Estimated by a model fitted to DFT

{"compound": "silicon", "system": "complex of an aluminum atom occupying a silicon site and an extra, interstitial chlorine atom", "method": "ML-estimated HSE06", "neutral complex dissociation energy [eV]": 2.07}
{"compound": "4H-SiC", "system": "Ni on Si moving with a neighbouring V_Si in charge state 0", "method": "ML-predicted HSE06", "activation energy for migration [eV]": 4.51}
{"compound": "TiO2", "system": "Fe_Ti–V_Ti pair in the 0 charge state, rutile", "method": "surrogate r2SCAN", "migration barrier [eV]": 1.85}
{"compound": "fluorite CaF2", "system": "interstitial O atom and substitutional Ge on the Ca site side by side", "method": "surrogate HSE06", "fixed-charge binding energy for Ge_Ca(+2) + O_i(-2) → Ge_Ca–O_i(0) [eV]": 3.62}
{"compound": "HfZrO4", "space_group": "Pc", "system": "nearest-neighbour configuration of an interstitial Zr atom and a single Sb atom replacing Hf, an ordered alloy", "method": "ML-estimated HSE06", "binding energy (positive if they attract) (Sb_Hf(-1) + Zr_i(+1) → Sb_Hf–Zr_i(0)) [eV]": 1.15}
{"compound": "bulk hexagonal BN", "system": "first-neighbour pair formed by the F interstitial and the V_B defect", "method": "surrogate HSE06", "binding energy (positive if they attract) (v_B(-1) + F_i(-1) → v_B–F_i(-2)) [eV]": 1.22}
{"compound": "cubic AlAs", "system": "Hf in place of one Al atom paired with an As vacancy", "method": "ML-estimated HSE06", "remark": "shallow levels aren't counted", "energy of the +2/+1 transition above the valence band top [eV]": 0.77}
{"compound": "wurtzite GaN", "space_group": "P63mc", "system": "complex of Zn on the Ga sublattice and Sr substituting for Ga at nearest-neighbour separation", "method": "ML-estimated HSE06", "energy released by the reaction Sr_Ga(-1) + Zn_Ga(-1) → Sr_Ga–Zn_Ga(-2) [eV]": -0.41}
{"compound": "GaSb", "space_group": "F-43m", "system": "Sc migration by the vacancy mechanism, zinc-blende, on Ga's site, paired with a vacancy of Ga, charge -1", "method": "ML-estimated r2SCAN", "kinetic barrier to long-range diffusion [eV]": 1.72}
{"compound": "orthorhombic Si2N2O", "system": "B on Si's site next to P on O's site", "method": "estimated HSE06", "remark": "shallow levels aren't counted", "transition level for -1/-2 relative to the VBM [eV]": 3.99}
{"compound": "B4 ZnO", "system": "In_Zn-Sc_Zn complex", "method": "ML-estimated HSE06", "neutral binding energy [eV]": -0.45}
{"compound": "GeO2", "space_group": "P42/mnm", "system": "Fe migration by the interstitial mechanism, rutile, charge 0", "method": "estimated HSE06", "migration barrier [eV]": 0.32}
{"compound": "bixbyite In2O3", "system": "S substituting for O next to an extra, interstitial Ni atom", "method": "ML-HSE06", "remark": "shallow levels aren't counted", "transition level above valence band (+2/+1) [eV]": 2.11}
{"compound": "BAs", "space_group": "F-43m", "system": "migration of interstitial Ni, zinc-blende, charge +2", "method": "ML-estimated HSE06", "rate-limiting migration barrier [eV]": 1.8}
{"compound": "wurtzite AlN", "system": "C_Al-Se_N pair", "method": "ML-HSE06", "Fermi-level-dependent binding energy at the conduction band's bottom [eV]": 3.72}
{"compound": "α-Al2O3", "system": "Mo_Al-Cr_i pair", "method": "surrogate HSE06", "binding energy of the complex formed via Mo_Al(-1) + Cr_i(-1) → Mo_Al–Cr_i(-2) [eV]": 1.72}